Predictions of a model fitted to DFT for real and hypothetical materials:

With ML-r2SCAN, we obtain for Sn-In-Al-Zn-O glass (cation ratio Sn:In:Al:Zn = 64:19:12:5) (remark: a learned potential made the glass) a static relative permittivity of 14.4. With ML-r2SCAN, we obtain for Ba/W-doped SiO2 glass (15 cation % Ba and 6 cation % W) (remark: a learned potential made the glass) a static relative permittivity of 5.88. With ML-r2SCAN, we obtain for Si-Nb-O glass (cation ratio Si:Nb = 63:37) (remark: a learned potential made the glass) a static relative permittivity of 7.35. Calculations on Nb-Si-Sr-O glass (cation ratio Nb:Si:Sr = 45:33:22) with ML-r2SCAN (remark: a learned potential made the glass) yield a static relative permittivity of 12.5. With ML-r2SCAN, we obtain for Si-Y-P-O glass (cation ratio Si:Y:P = 60:37:3) (remark: a learned potential made the glass) a static relative permittivity of 8.6. With ML-r2SCAN, we obtain for amorphous Ta75Al21Zr4 oxide (remark: a learned potential made the glass) a static relative permittivity of 15.5. Calculations on amorphous Hf62Ni38 oxide with ML-r2SCAN (remark: a learned potential made the glass) yield a static relative permittivity of 18.1. With ML-r2SCAN, we obtain for Hf/Mg-doped Al2O3 glass (7 cation % Hf and 4 cation % Mg) (remark: a learned potential made the glass) a static relative permittivity of 9.3. Calculations on Si-Ge-B-Al-O glass (cation ratio Si:Ge:B:Al = 42:30:18:10) with ML-r2SCAN (remark: a learned potential made the glass) yield a static relative permittivity of 4.52. With ML-r2SCAN, we obtain for iridium-yttrium-nitrogen-hydrogen glass (50 at.% Ir, 18 at.% Y, 10 at.% N and 22 at.% H, 1.614 g/cc) (remark: a learned potential made the glass) a static relative permittivity of 15.8. Calculations on (La0.62Al0.38)2O3 glass with ML-r2SCAN (remark: a learned potential made the glass) yield a static relative permittivity of 19.5. Calculations on Al47.9O12.5N39.6 glass with ML-r2SCAN (remark: a learned potential made the glass) yield a static relative permittivity of 10.0. With ML-r2SCAN, we obtain for amorphous Si83Ba17 oxide (remark: a learned potential made the glass) a static relative permittivity of 5.97. With ML-r2SCAN, we obtain for amorphous Ga78Sn20Y2 oxide (remark: a learned potential made the glass) a static relative permittivity of 12.3. With ML-r2SCAN, we obtain for zinc-silicon-tellurium glass (31 at.% Zn, 13 at.% Si and 56 at.% Te) (remark: a learned potential made the glass) a static relative permittivity of 14.0. Calculations on amorphous Zr72Co28 oxide with ML-r2SCAN (remark: a learned potential made the glass) yield a static relative permittivity of 21.9.